None of the values below was calculated or measured; each is a machine-learned estimate of what the named method would yield. Some random noise has been added.

The surrogate HSE06 number for the pairwise binding energy of a pair of adjacent defects in monolayer WSe2 comprising an added Cr atom on top of the layer and the B_W substitutional defect (remark: all defects neutral) is 4.29 eV.
The surrogate r2SCAN prediction for the interfacial segregation energy of interstitial O at the interface that Si(001) forms with amorphous AlO1.29N0.14 (remark: an idealized interface; a learned potential made the glass) is -1.4 eV.
Density functional theory with surrogate r2SCAN puts the relaxed interfacial work of separation for a layer of Nb(110) on a substrate of lithium niobate-type LiTaO3(10-10) with F impurities at 1.3e15 cm⁻² sandwiched between them (remark: not checked against measurements) at 0.4 J/m2.
Method: surrogate HSE06; property: binding energy of the added interstitial; structure: the C_i defect bound to a cluster of two P substituted next to a vacancy in Si (Fd-3m) (remark: all defects neutral); value: 3.25 eV.
When an interstitial Zr atom at the junction of Cd (hcp) and Si(001) (remark: an idealized interface) is treated with surrogate r2SCAN, the bulk-to-interface segregation energy is -1.82 eV.
What does surrogate r2SCAN+rVV10 give for the relaxed work of adhesion of Ru(0001) bonded to tugarinovite-type MoO2(010) with a sheet density of 8.7e14 Cl atoms per cm² in between (remark: this method has passed no lab check, and failed one on pairs that react)? 0.3 J/m².
The surrogate HSE06 functional places the pair binding energy (energy of the isolated neutral defects minus that of the neutral pair) for the first-neighbour pair formed by B substituting for Ge and H at a site normally held by Si in SiGe, ordered as zinc blende (the real alloy is random) at 0.7 eV.
For Ge on the B sublattice immediately neighbouring one Ca atom in place of a host B atom in cubic BN (remark: all defects neutral), we find the surrogate HSE06 defect-pair binding energy to be about 3.60 eV.
Next is the Ru_i defect located at the Si(001)/GdSi2 boundary (remark: an idealized interface), where surrogate r2SCAN puts the solute segregation energy (energy with the dopant at its preferred interface site less that with it in the semiconductor) at -3.4 eV.
The short answer is that the surrogate r2SCAN segregation energy for the C interstitial sitting between the Zr2Ag film and the Si(001) surface (remark: an idealized interface) is about -3.3 eV.
Applied to Nb2C(01-12) (anti-CdI2 structure) covered first with 2.6e14 C atoms per square centimetre and then with Au(001) (remark: not checked against measurements), surrogate r2SCAN gives the separation energy per unit area (after relaxation, impurity kept on the side that minimizes the energy) as about 2.3 J/m2.
